Ru (P6_3/mmc), Ba in dilute solid solution / ML-DFT (r2SCAN) / enthalpy of solution from the pure element: 6.11 eV
Ru5In3Mg2Eu4Ca6(1 0 1) surface (Pm) / ML-DFT (r2SCAN) / WF: 2.72 eV
Ni2Mg2Sc3 (Cmmm) / ML-DFT (r2SCAN) / plasma frequency ω_p: 3.56 eV
MgGeP2(001) (I-42d) covered by SiS2(110) (Ibam), coincidence cell 2 / ML-r2SCAN+rVV10 with HSE06 band edges / valence band discontinuity ΔE_v (positive if higher in SiS2): -1.72 eV
WCrHo12N12F12 (P-4) / ML-DFT (r2SCAN) / hole effective mass: 2.25 m0
AlSc2Ba3O6F3 (I4/mcm) / ML-hybrid DFT (HSE06) / predicted energy band gap: 5.46 eV
Au(100)/monolayer PdSe2 / ML-r2SCAN+rVV10 with HSE06 band edges (remark: this method failed a lab check) / barrier height Φ_Bn: 0.80 eV
Zn5Ta4 (I4/mmm), vacancy-mediated zinc self-diffusion, path: the easiest / ML-r2SCAN on a learned potential's paths / migration energy ΔE_m: 0.45 eV
Ta2Ag4Ba4Te9 (Pbam), neutral silver vacancy (VAg), Ag-rich / ML-DFT (r2SCAN) / ΔE_f: 0.02 eV
ordered Cs0.5Rb0.5AlTeSe (C2/m) / ML-r2SCAN+rVV10 / predicted energy band gap: 2.70 eV
Hf (P63/mmc), dilute Pd solute / ML-DFT (r2SCAN) / enthalpy of solution from the pure element: -0.31 eV
NbAu3Mg2S6 (C2/m) / ML-DFT (r2SCAN) / E_f: -0.84 eV/atom